Neural-network predictions for materials that may not exist (not simulated directly).

Formula; Space group; Case; Theory; Remark; Result
Ba1 Li2 Se2; P-3m1; -; ML-r²SCAN; -; predicted band gap 2.95 eV
a-NiZrTiTa (atomic ratio Ni:Zr:Ti:Ta = 55:25:14:6); -; -; ML-r²SCAN; a learned potential made the glass; density 8.18 g/cm³
MoSi2N4 monolayer contacted by Ag (111); -; -; ML-r2SCAN+rVV10 with HSE06 band edges; this method failed a lab check; electron barrier 0.12 eV
CaAs2Se4; P4/mmm; -; ML-r²SCAN; -; shear modulus 20.7 GPa
C9H11Br2NO5(01-1); P-1; -; ML-r2SCAN+rVV10; -; surface energy 0.15 J/m2
Bi1 Li7 S2; I41/amd; -; ML-r²SCAN; -; electronic permittivity 5.83
Bi1 Pd1 Sr1(001); Pnma; -; ML-r2SCAN+rVV10; -; surface energy 0.93 J/m2
La5 Sn5 Zn2(001); C2/m; -; ML-PBEsol; -; surface energy 0.85 J/m2
Al1 Ga6 Zr1; Cmmm; -; ML-r²SCAN; -; bulk modulus 84 GPa
LaTaO4/Ge stack; -; -; ML-r2SCAN with hybrid band edges; "a learned potential made the glass; this method failed a lab check"; electron barrier 2.51 eV
non-crystalline Hf22.1Zr7.8Al4.1O66; -; -; ML-r2SCAN with HSE06's shift; "a learned potential made the glass; this method failed a lab check"; predicted Tauc gap 5.35 eV
Cu11 Sr3; Immm; -; ML-r²SCAN; -; plasma frequency 4.45 eV
Co1 Hf1 Sb1; F-43m; temp. 300 K; ML-r²SCAN; -; isotopically pure lattice thermal conductivity 23.7 W/(m K)
RbK2VO4; P21/m; -; ML-r2SCAN+rVV10; -; predicted band gap 4.44 eV
S2 Se1 Sr6 Te3; C2/m; -; ML-r2SCAN+rVV10; -; predicted band gap 2.06 eV
Ag1 Li3 O2; P42/mnm; temp. 300 K; ML-r²SCAN; -; isotopically pure lattice thermal conductivity 5.1 W/(m K)
AcBiO3; R3c; -; ML-r2SCAN+rVV10; -; mean lattice thermal conductivity with one isotope of each element at 300 K by the Boltzmann equation in r2SCAN 2.71 W/(m K)
P21/c Pb2O3(100) on Fm-3m NaCl(110); -; -; ML-r2SCAN+rVV10 with HSE06 band edges; -; valence offset (film less substrate) 1.34 eV
magnesium silicon arsenide (MgSiAs2); I-42d; Cu_Mg; ML-HSE06; further charges may be stable; transition level above valence band (0/-1) 0.38 eV
Hf3Zr4SiGe3Mo; P1; -; ML-r²SCAN; -; phonon-limited resistivity at 300 K 68 μΩ cm
Al1 Ba1 H5; Pna21; -; ML-r²SCAN; -; hole mass 1.08 m_e
TeSe; P2; interstitial Te, in the growth that favours it most; ML-r2SCAN with HSE06 band edges; further charges may be stable; formation energy with Fermi level in mid gap 1.78 eV
K1 N4 Ta1 W1(11-20); P-3m1; -; ML-r2SCAN+rVV10; -; ionization energy 5.29 eV
C10H9ClN4S; P-1; -; ML-r2SCAN+rVV10; -; mean electron effective mass 6.1 m_e
Li4 Mg1 N2; P63mc; V_N; ML-HSE06; further charges may be stable; transition level above valence band (+1/0) 2.85 eV
La3Cu3Ga8; Immm; -; ML-r²SCAN; -; predicted band gap 0.00 eV
N3 O1 Rb1 W2(001); I-4m2; -; ML-r²SCAN; -; adsorption energy of H by r2SCAN -0.03 eV
HfSn4Ge4Ru3O24; P42nm; -; ML-r²SCAN; -; hole mass 4.1 m_e
Cl15 Li31 Mn1 O8 Se1(111); P4mm; -; ML-r²SCAN; -; ionization energy 3.81 eV
MgAg (110) (Pm-3m)/ZnPdF6 (0001) (R-3); -; -; ML-r2SCAN+rVV10 with HSE06 band edges; this method failed a lab check; electron barrier 0.49 eV
Ge2 Mg1 O6 Zn1; C2/c; (Mg_Zn + Zn_Mg) defect complex, charge: 0; ML-r²SCAN; -; energy to exchange two nearby atoms 0.04 eV
Cs2 F1 Fe1 I5 Pb1; Cm; -; ML-r2SCAN+U; -; hole mass 1.53 m_e